A machine-learned model estimated all of the following values to approximate the stated functional; they are not calculations or measurements. Some random noise has been added.

For reference, the ML-estimated r2SCAN+rVV10 work of separation for a layer of Au (001) on a substrate of IrO₂ (101) (rutile type) with 10.2 atoms/nm² of O sandwiched between them (remark: this method has passed no lab check, and failed one on pairs that react) is 1.3 J/m².
If you need the association energy (positive = bound) for neutral defects for the Ni_Ge-Mo_i associate in rutile germanium(IV) oxide (P42/mnm), ML-estimated DFT-HSE06 gives 5.7 eV.
Method: ML-estimated DFT-r2SCAN; property: work of adhesion (energy per area to part the interface into relaxed surfaces, leaving the impurity where the energy is lower); structure: an interface holding 1/3 ML of B between Ir (001) and Ta₂O₅ (110) (B-type pentoxide type) (remark: not checked against measurements); value: 0.78 J/m².
As for the Al (111)/LaB₆ (111) (calcium hexaboride type) junction incorporating S at 7.8 atoms per nm² (remark: this method has passed no lab check, and failed one on pairs that react), the interfacial work of separation with ML-estimated r2SCAN+rVV10 comes out at 0.63 J/m².
Going by ML-estimated r2SCAN+rVV10, the interfacial work of separation for an overlayer of Au (001) on GeO₂ (100) (rutile structure) with 11.9 B atoms per square nanometre at the buried interface (remark: this method failed a lab check: a work of adhesion's change between two substrates) should be 1.16 J/m².
Within ML-estimated DFT-HSE06, the binding energy (neutral defects, energy cost of separating the pair) for N on O's site next to interstitial Ta in β-Ga2O3 (C2/m) comes to 3.64 eV.
Applied to the NiAl (110)-on-K-ended KMgF₃ (001) (cubic perovskite type) interface carrying 8.5 atoms of F per square nanometre (remark: this method failed a lab check: a work of adhesion's change between two substrates), ML-estimated r2SCAN+rVV10 gives the relaxed adhesion energy (work per area to split the interface, minimized over which surface keeps the impurity) as 0.48 J/m².
Our ML-estimated DFT-r2SCAN estimate of the relaxed work of adhesion for the NiAl (110)/Ti₅Si₃ (101̄0) (Mn5Si3 type) junction incorporating 11.9 atoms/nm² of N (remark: not checked against measurements) is 1.5 J/m².
Based on ML-estimated DFT-r2SCAN, the interfacial segregation energy (energy at the preferred interface site, taking the semiconductor interior as zero) for Ga at a site normally held by Si at the Si (110) face beneath a layer of Rh₂Si (remark: an idealized interface) is estimated at -0.89 eV.
